compound, functional, remark, n-type barrier height [eV]
"W(110) (Im-3m) contact on Bi4Si3O12(100) (I-43d), fit 4", ML-r2SCAN+rVV10 with HSE06 band edges, this method failed a lab check, 2.35